Estimated by a model fitted to DFT

{"compound": "CoAl(110) (Pm-3m)/WN(0001) (P-6m2) junction", "method": "ML-r²SCAN+rVV10", "interfacial work of separation [J/m^2]": 5.5}
{"compound": "IrO2(110) (P42/mnm)/CdZnTe2(100) (P-4m2) [zincblende (110)] junction", "method": "ML-r²SCAN+rVV10", "remark": "this method failed a lab check: work of separation", "interfacial work of separation [J/m^2]": 1.5}
{"compound": "Pm(0001) (P63/mmc)/VNi3(112) (I4/mmm) junction", "method": "ML-r²SCAN+rVV10", "interfacial work of separation [J/m^2]": 3.5}
{"compound": "Fm-3m KI(110) on Pm-3m ScF3(110)", "method": "ML-r²SCAN+rVV10", "interfacial work of separation [J/m^2]": 0.6}